ML estimates for known or invented materials (not simulated directly)

When amorphous Al69B26Ta5 oxide is calculated with ML-r2SCAN with HSE06's shift (remark: a learned potential made the glass; this method failed a lab check), the estimated Tauc gap is 5.6 eV. When the La<sub>0.5</sub>Y<sub>0.5</sub>Ga<sub>0.25</sub>Sc<sub>0.75</sub>O<sub>3</sub>/LaGaO<sub>3</sub> heterojunction, (001) orientation, at the in-plane lattice constant of K<sub>0.5</sub>Na<sub>0.5</sub>TaO<sub>3</sub> is calculated with an ML model of a dielectric-dependent hybrid+SOC (remark: this method failed a lab check), the hole barrier from the first layer into the second is 0.0 eV.